Surrogate-model predictions for possibly hypothetical materials (not calculations)

Within ML-r2SCAN with HSE06 band edges, c-BN(001) covered by RhGe (remark: this method failed a lab check) is found to have a ΦBn of 3.47 eV.
Within ML-r2SCAN with HSE06 band edges, H-terminated diamond(001) covered by TaPt3 (remark: this method failed a lab check) is found to have a ΦBn of 4.90 eV.
Within ML-r2SCAN with HSE06 band edges, In2AsP(001) covered by LaH2 (remark: this method failed a lab check) is found to have a ΦBn of -0.39 eV.
Within ML-r2SCAN with HSE06 band edges, Y5Sn3 on Ge(001) (remark: this method failed a lab check) is found to have a ΦBn of 0.30 eV.
Si(110) covered by ErS, with Ti segregated at the interface was studied in ML-r2SCAN with HSE06 band edges (remark: this method failed a lab check; 4f levels left out), where its ΦBn equals 0.63 eV.
AlSb(001) covered by NbO was studied in ML-r2SCAN with HSE06 band edges (remark: this method failed a lab check), where its ΦBn equals 1.21 eV.
Si(001) covered by YZn12 was studied in ML-r2SCAN with HSE06 band edges (remark: this method failed a lab check), where its ΦBn equals 0.34 eV.
Within ML-r2SCAN with HSE06 band edges, F-terminated diamond(001) covered by ScB2 (remark: this method failed a lab check) is found to have a ΦBn of 1.03 eV.
NiB on diamond(111) was studied in ML-r2SCAN with HSE06 band edges (remark: this method failed a lab check), where its ΦBn equals 4.49 eV.
InP(001) covered by YGa2 was studied in ML-r2SCAN with HSE06 band edges (remark: this method failed a lab check), where its ΦBn equals 0.15 eV.
CdZnTe2(001) covered by Y5Sn3 was studied in ML-r2SCAN with HSE06 band edges (remark: this method failed a lab check), where its ΦBn equals 0.29 eV.
ZrNi3 on Ga2AsSb(001) was studied in ML-r2SCAN with HSE06 band edges (remark: this method failed a lab check), where its ΦBn equals 0.06 eV.